Output of a DFT surrogate (not simulated directly).

[ML-r2SCAN meta-GGA] Ti [P63/mmc], dilute Mn solute: impurity solution energy relative to its pure element = 0.1 eV
[ML-r2SCAN+rVV10] Pd(110)/single-layer GaS contact: unrelaxed work of separation W_sep = 1.3 J/m2
[ML-r2SCAN meta-GGA] TaKNi₂(112) surface [#139]: γ_surf = 0.5 J/m2
[ML-r2SCAN+U] La₂PrTiO₆ [#4]: average electron effective mass = 4 mₑ
[ML-r2SCAN+rVV10] Sc4CdAs4Se [P4/nmm], (001) surface: γ_surf = 0.6 J/m2
[ML-r2SCAN+rVV10] film of In(101) on TaB(111) (remark: this method failed a lab check): work of separation W_sep = 2.2 J/m2
[ML-r2SCAN meta-GGA] Sr₂₆MnO₂₇ [#225], absolute temperature 300 K: kL (no isotope scattering) = 4 W m⁻¹ K⁻¹
[ML-r2SCAN meta-GGA] Mg₂Be₁₆P₆Se₉ [#22]: r2SCAN electronic dielectric constant = 6.4
[ML-r2SCAN meta-GGA] Ti₅₇Y₃₅B₈ metallic glass (remark: a learned potential made the glass): formation energy per atom = 0.1 eV per atom
[ML-r2SCAN with HSE06 band edges] Ag2ZnGeSe2S2 [Pmn21], Mn on Zn's site, in the growth that favours it most (remark: further charges may be stable): E_form (EF at midgap) = -0.1 eV
[ML-HSE06 hybrid DFT] Rb2MgWO2(AsO4)2 [P1]: predicted E_gap = 4.7 eV
[ML-r2SCAN+rVV10 with HSE06 band edges] Ir(001) on SrF2(111) (fluorite structure): n-type SBH = 4.3 eV
[ML-r2SCAN with HSE06 band edges] ErAu/AlGaN₂(0001) Schottky contact (remark: this method failed a lab check; 4f levels left out): n-type SBH = 1.7 eV
[ML-HSE06 hybrid DFT] Ga₂GeO₅ [#57]: predicted E_gap = 4.4 eV
[ML-r2SCAN meta-GGA] SrZnCl₄(001) surface [#88]: ionization energy = 8.0 eV
[ML-HSE06 with spin–orbit coupling] AlGaSb (Al content 43.75%)/Zn₀.₃₇₅Cd₀.₂₅Mg₀.₃₇₅Se, (001) orientation, at the in-plane lattice constant of GaSb (remark: this method failed a lab check): conduction band offset ΔEc (positive if lower in Al₀.₄₃₇₅Ga₀.₅₆₂₅Sb) = -0.6 eV